Predictions of a model fitted to DFT for possibly hypothetical materials (not calculations).

compound, space group, theory, interband ε2 (0.5 eV)
PrMgGa, P-62m, ML-DFT-r2SCAN, 32